Approximate values from a learned model (not simulated directly):

With ML-r²SCAN, we obtain for Ta2CuNaO6 [P42/nmc] a hole mass of 3.23 m_e.
Calculations on paired At-on-S and S-on-At antisites in KS2AtO8 [C2/m] (charge: 0) with ML-r²SCAN yield an energy to exchange two nearby atoms of 3.56 eV.
Calculations on Al0.75In0.25P/Ge0.71875Si0.28125, (110) orientation, at the in-plane lattice constant of GaAs0.8125Sb0.1875 with ML-HSE06 + SOC (remark: this method failed a lab check) yield a hole barrier from the first layer into the second of -1.24 eV.
Calculations on Ag2SiTeS4 [P1] with ML-r2SCAN and r2SCAN+rVV10 yield an electronic permittivity of 8.1.